Q: What does ML-DFT (r2SCAN) give for NbRh deposited on SiGe(110)?
A: The interface energy is -0.10 J/m².

Q: What does ML-HSE06+SOC give for the interface of In₀.₈₁₂₅Al₀.₁₈₇₅As₀.₅₆₂₅P₀.₄₃₇₅ with InAs₁₋ₓPₓ (x = 0.5625), pseudomorphic on InP(110) (remark: this method failed a lab check)?
A: The hole barrier from the first layer into the second is -0.10 eV.